Values estimated by a neural network (not first-principles results).

Task: estimate the ML-r²SCAN+rVV10 result for amorphous Si75In15Zr10 oxide (remark: a learned potential made the glass).
Answer: Young's modulus 68 GPa